Machine-learning estimates for known or invented materials

We ran ML-r2SCAN+U on the VZrBr6(11-20) surface [P-31m] and found that its surface energy per unit area is 0.11 J/m^2.
When Mg/In site exchange in magnesium indium telluride [P-42m] (charge: 0) is calculated with ML-r2SCAN+rVV10, the E_f (close antisite pair) is 0.40 eV.